Machine-learning estimates for materials that may not exist (not calculations).

1. BeZnSi2As4 (space group I-4), phosphorus on the silicon site: ML-HSE (remark: further charges may be stable) transition level above valence band (+1/0) 1.43 eV
2. Ba5Sr9SnPt2(101) (space group I4/mmm): ML-r²SCAN work function 2.42 eV
3. HfMn2Fe6PbO14 (space group P2/m): ML-r²SCAN formation energy -1.94 eV per atom
4. Ti(0001) on ZrO2(001) (tetragonal zirconia type): ML-r2SCAN+rVV10 with HSE06 band edges electron barrier 0.93 eV
5. LiNi3AlO5(100) (space group C2/m): ML-r2SCAN+U ionization energy 5.27 eV
6. Au(111)/ML α-In2Se3 (octahedral In down) contact: ML-r2SCAN+rVV10 unrelaxed work of separation 0.72 J/m²
7. ZrB8(001) (space group I4/mmm): ML-r²SCAN surface energy 1.82 J/m²
8. Ca3Nb6F11 (space group Cccm): ML-HSE predicted band gap 0.58 eV